BaMg3In2O6Cl2 in P-3 by ML-HSE06 → estimated band gap 3.94 eV
HgAl2O4 in Ama2 by ML-HSE06 → estimated band gap 3.45 eV